Machine-learning estimates, not calculations

Calculations on interstitially diffusing Pd [+3] in Y3Al5O12 (garnet) with estimated HSE06 yield a long-range migration barrier of 1.07 eV. With ML-estimated r2SCAN, we obtain for iron migration by the interstitial mechanism in HfSiO4 in I41/amd (zircon-type, charge +1) a migration barrier of 0.5 eV.